Rough figures, taken from calculations and perturbed at random

## antiferrodistortive TiSrO₃, scandium substituting for titanium paired with aluminum substituting for titanium
approximate HSE06 hybrid DFT results
remark: sensitive to the host's soft mode; the perfect host can distort, which the reference lacks; the host may rearrange around Al_Ti–Sc_Ti(0)
transition level above valence band (0/-2): 0.98 eV

## wurtzite AlN, nitrogen self-interstitial paired with scandium substituting for aluminum
approximate HSE06 hybrid DFT results
transition level above valence band (0/-1): 2.47 eV

## 2H-MoS₂, rhenium substituting for molybdenum paired with carbon substituting for sulfur
approximate HSE06 hybrid DFT results
transition level above valence band (+1/0): 0.47 eV

## zinc-blende SiGe, hydrogen interstitial paired with a germanium-site vacancy, ordered alloy structure
approximate HSE06 hybrid DFT results
remark: v_Ge–H_i(0) can rearrange into a lower defect; v_Ge–H_i(-1) can rearrange into a lower defect
transition level above valence band (0/-1): 0.91 eV

## β-Ga₂O₃ (C2/m, No. 12), gallium-site vacancy paired with indium substituting for gallium
approximate HSE06 hybrid DFT results
remark: In_Ga–v_Ga(+1) can rearrange into a lower defect; In_Ga–v_Ga can rearrange into a lower defect; the host may rearrange around In_Ga–v_Ga(+1)
transition level above valence band (+1/0): 0.88 eV

## monoclinic ZrO2 (P21/c), Sc on Zr's site
approximate HSE06 hybrid DFT results
transition level above valence band (0/-1): 0.91 eV

## monoclinic HfO₂ (P2₁/c, No. 14), nitrogen substituting for oxygen paired with carbon substituting for oxygen
approximate HSE06 hybrid DFT results
remark: a level of C_O–N_O may be missing
transition level above valence band (+2/+1): 3.77 eV

## wurtzite ZnO (P63mc), Na on Zn's site next to a vacancy of Zn
approximate HSE06 hybrid DFT results
transition level above valence band (-2/-3): 2.03 eV

## zircon-type ZrSiO₄, nitrogen substituting for oxygen paired with fluorine substituting for oxygen
approximate HSE06 hybrid DFT results
transition level above valence band (+1/0): 2.15 eV

## alpha-quartz SiO₂ (P3₂21, No. 154), potassium interstitial paired with carbon substituting for silicon
approximate HSE06 hybrid DFT results
transition level above valence band (+1/0): 5.07 eV

## HfZrO₄ (hafnium zirconium oxide) (Pc, No. 7), titanium substituting for hafnium paired with strontium substituting for hafnium, ordered alloy structure
approximate HSE06 hybrid DFT results
transition level above valence band (-2/-3): 3.72 eV

## cubic Sc2O3 (Ia-3), N on O's site
approximate HSE06 hybrid DFT results
transition level above valence band (+4/+2): 0.98 eV